Surrogate-model predictions

At the ML-predicted r2SCAN+rVV10 level, BaS3(101) [P-42_1m] with a Th2N2Te(101) [I4/mmm] overlayer shows a work of separation of 0.83 J/m².
According to ML-predicted r2SCAN+rVV10, P-4m2 CdZnTe2(001) [zincblende (100)] on I4/mcm RbN3(101) has a work of separation of 0.39 J/m².
According to ML-predicted r2SCAN+rVV10, NdS(100) [Fm-3m] with a MoO2(010) [P2_1/c] overlayer has a work of separation of 1.86 J/m².
According to ML-predicted r2SCAN+rVV10, ScPO4(110) [I4_1/amd] with a TiO2(100) [P4_2/mnm] overlayer has a work of separation of 1.42 J/m².